Update: Al4 Ba2 Si7 Zr3 ML-estimated phonon thermal conductivity is 4.1 W/(m K).
Update: tetragonal Mg1 Sr1 Tl3 (I-4m2) ML-estimated phonon thermal conductivity is 1.2 W/(m K).